Machine-learning estimates, not calculations

| Formula | Functional | Remark | Work of separation [J/m²] |
|---|---|---|---|
| AlSb(110) (F4̄3m) covered by ThSe₂(100) (Pnma) | surrogate r2SCAN+rVV10 | - | 0.45 |
| RbCl(100) (Fm3̄m) covered by Cu(110) (Fm3̄m) | surrogate r2SCAN+rVV10 | this method failed a lab check: work of separation | 0.38 |
| BeSiN₂(010) (Pna2₁) covered by B(112̄0) (R3̄m) | surrogate r2SCAN+rVV10 | - | 2.96 |
| P63/mmc Ti2GaC(0001) on P21/c La2Si2O7(011) | surrogate r2SCAN+rVV10 | this method failed a lab check: work of separation | 1.78 |
| NdSb(100) (Fm3̄m) covered by Au(111) (Fm3̄m) | surrogate r2SCAN+rVV10 | - | 1.61 |
| NbRu(111) (P4/mmm) covered by Ba₂Nb₅O₉(001) (P4/mmm) | surrogate r2SCAN+rVV10 | - | 2.77 |
| Pt(111)/Ti₂N(111) | surrogate r2SCAN+rVV10 | this method has passed no lab check, and failed one on pairs that react | 4.35 |
| Rb₂Te(111) (Fm3̄m) covered by Co₂AlSi₂(0001) (P3̄m1) | surrogate r2SCAN+rVV10 | this method failed a lab check: work of separation | 0.42 |
| PbSb₂O₆(112̄0) (P3̄1m) covered by NiSi₂(110) (Fm3̄m) | surrogate r2SCAN+rVV10 | this method failed a lab check: work of separation | 2.23 |
| CaAgP(0001) (P6̄2m) covered by Rh(111) (Fm3̄m) | surrogate r2SCAN+rVV10 | this method failed a lab check: work of separation | 1.82 |
| IrGe₄(101̄0) (P3₁21) covered by NdHg(100) (Pm3̄m) | surrogate r2SCAN+rVV10 | - | 2.85 |
| GdGaO₃(001) (Pnma) covered by HfMo₂(110) (Fd3̄m) | surrogate r2SCAN+rVV10 | this method failed a lab check: work of separation | 3.16 |
| HfSiO₄(100) (I4₁/amd) covered by BaH₂(001) (Pnma) | surrogate r2SCAN+rVV10 | - | 0.84 |
| ZnP₂(001) (P4₃2₁2) covered by ScAlN₂(110) (Pmc2₁) [wurtzite (10-10)] | surrogate r2SCAN+rVV10 | - | 1.58 |
| P6222 TaGe2(0001) on F-43m ZnTe(111)B | surrogate r2SCAN+rVV10 | this method failed a lab check: work of separation | 1.08 |
| AlB₂(101̄2) (P6/mmm) covered by CaAg(111) (Cmcm) | surrogate r2SCAN+rVV10 | - | 2.07 |